Surrogate-model predictions

ML-estimated HSE06 hybrid DFT predicts that C on Se's site next to C on Se's site in 2H-WSe2 (P63/mmc) (remark: shallow levels aren't counted) has an ε(1-/2-) − E_v of 1.07 eV. ML-predicted HSE06 hybrid DFT predicts that Fe substituting for Al adjacent to an Al-site vacancy in rhombohedral LaAlO3 has an E_b for Fe_Al^1+ + V_Al^1+ -> (Fe_Al-V_Al)^2+ (energy cost of separating the pair) of 0.28 eV. surrogate HSE06 hybrid DFT gives Mg substituting for Ga adjacent to Sc substituting for Ga in beta-Ga2O3 an E_b for Mg_Ga^1+ + Sc_Ga^0 -> (Mg_Ga-Sc_Ga)^1+ (energy cost of separating the pair) of 0.11 eV. ML-predicted HSE06 hybrid DFT gives C hopping between interstitial positions in Si3N4 (No. 176) (β-phase, q = +2) a migration barrier of 1.07 eV. surrogate HSE06 hybrid DFT predicts that C on As's site next to W on Ga's site in zinc-blende GaAs (F-43m) (remark: shallow levels aren't counted) has an ε(2+/1+) − E_v of 0.46 eV. ML-predicted HSE06 hybrid DFT gives a Si-on-C antisite defect adjacent to a C-site vacancy in 4H-SiC an E_b for Si_C^0 + V_C^2+ -> (Si_C-V_C)^2+ (energy cost of separating the pair) of 0.81 eV. surrogate HSE06 hybrid DFT gives C substituting for S adjacent to the Mn interstitial in molybdenite (MoS2) (No. 194) (remark: shallow levels aren't counted) an ε(1+/0) − E_v of 0.67 eV. ML-HSE06 hybrid DFT predicts that In substituting for Al adjacent to the H interstitial in AlAs (remark: shallow levels aren't counted) has an E_c − ε(1+/1-) of 1.04 eV. estimated HSE06 hybrid DFT predicts that Se substituting for O adjacent to the H interstitial in bixbyite In2O3 (No. 206) has an E_b for Se_O^4+ + H_i^1+ -> (Se_O-H_i)^5+ (energy cost of separating the pair) of -1.04 eV. surrogate HSE06 hybrid DFT gives Li on Hf's site next to Sn on Hf's site in monoclinic HfO2 (P21/c) an E_b for Li_Hf^0 + Sn_Hf^0 -> (Li_Hf-Sn_Hf)^0 (energy cost of separating the pair) of 0.25 eV. ML-r2SCAN meta-GGA gives P hopping between interstitial positions in TiO2 (No. 141) (anatase, q = +3) a migration barrier of 1.67 eV. estimated r2SCAN meta-GGA predicts that F migration by the vacancy mechanism in Ag (Fm-3m) (fcc, on Ag's site, paired with a vacancy of Ag) has a migration barrier of 0.48 eV. estimated HSE06 hybrid DFT predicts that diffusion of the Cl_O-V_O complex in La2O3 (No. 164) (hexagonal, q = +1) has a migration barrier of 2.75 eV. ML-predicted HSE06 hybrid DFT gives interstitial Be next to interstitial F in wurtzite GaN (P63mc) an E_b for Be_i^2+ + F_i^1- -> (Be_i-F_i)^1+ (energy cost of separating the pair) of 1.62 eV. ML-predicted HSE06 hybrid DFT predicts that Te substituting for O adjacent to the F interstitial in HfZrO4 (No. 7) (alloy in an ordered configuration) (remark: shallow levels aren't counted) has an ε(6+/5+) − E_v of 0.39 eV. ML-estimated HSE06 hybrid DFT predicts that a substitutional Sb atom adjacent to the K interstitial in Ge has an E_b for Sb_Ge^1+ + K_i^1+ -> (Sb_Ge-K_i)^2+ (energy cost of separating the pair) of -0.25 eV. ML-predicted HSE06 hybrid DFT gives La on Zn's site next to P on Zn's site in wurtzite ZnO (P63mc) an E_b for neutral pair from neutral constituents (energy cost of separating the pair) of -0.09 eV. surrogate HSE06 hybrid DFT predicts that Ta on Al's site next to Zn on Al's site in alpha-Al2O3 (R-3c) has an E_b for Ta_Al^1- + Zn_Al^1- -> (Ta_Al-Zn_Al)^2- (energy cost of separating the pair) of -0.14 eV. ML-HSE06 hybrid DFT predicts that Al substituting for W adjacent to Nb substituting for W in tungstenite (WS2) (No. 194) (remark: shallow levels aren't counted) has an ε(2-/3-) − E_v of 1.01 eV. ML-r2SCAN meta-GGA gives diffusion of the Sc_Co-V_Co complex in Co (No. 194) (hcp) a migration barrier of 1.08 eV. ML-r2SCAN meta-GGA predicts that He hopping between interstitial positions in InP (q = 0) has a migration barrier of 0.78 eV. estimated HSE06 hybrid DFT gives Ba substituting for In adjacent to La substituting for In in CuAu-I ordered InGaAs2 (No. 115) (alloy in an ordered configuration) an E_b for Fermi level at the conduction band minimum (energy cost of separating the pair) of -0.06 eV. estimated HSE06 hybrid DFT predicts that F substituting for O adjacent to the Co interstitial in MgO has an E_b for F_O^1+ + Co_i^3+ -> (F_O-Co_i)^4+ (energy cost of separating the pair) of -1.36 eV. surrogate HSE06 hybrid DFT gives C substituting for Sn adjacent to Y substituting for Sn in cassiterite (SnO2) an E_b for C_Sn^0 + Y_Sn^0 -> (C_Sn-Y_Sn)^0 (energy cost of separating the pair) of 1.43 eV. ML-HSE06 hybrid DFT predicts that Be hopping between interstitial positions in SiO2 (No. 154) (α-quartz, q = 0) has a migration barrier of 1.52 eV. ML-predicted HSE06 hybrid DFT predicts that La substituting for Y adjacent to an O self-interstitial in C-type Y2O3 has an E_b for La_Y^0 + O_i^0 -> (La_Y-O_i)^0 (energy cost of separating the pair) of 0.16 eV. surrogate r2SCAN meta-GGA predicts that diffusion of the Sc_Rh-V_Rh complex in Rh has a migration barrier of 1.86 eV. ML-HSE06 hybrid DFT gives As substituting for Zr adjacent to Ge substituting for Zr in monoclinic ZrO2 (remark: shallow levels aren't counted) an ε(1+/1-) − E_v of 3.21 eV. ML-estimated HSE06 hybrid DFT gives Nb substituting for Zr adjacent to the H interstitial in zircon (ZrSiO4) (remark: shallow levels aren't counted) an ε(1+/0) − E_v of 4.45 eV. ML-r2SCAN meta-GGA predicts that Co hopping between interstitial positions in Sc2O3 (No. 206) (bixbyite, q = +3) has a migration barrier of 1.96 eV. surrogate HSE06 hybrid DFT predicts that the Be interstitial adjacent to the Cr interstitial in Si has an E_b for Be_i^0 + Cr_i^1+ -> (Be_i-Cr_i)^1+ (energy cost of separating the pair) of 0.85 eV. estimated HSE06 hybrid DFT predicts that vanadium hopping between interstitial positions in BeO (No. 186) (wurtzite, q = +3) has a migration barrier of 1.82 eV.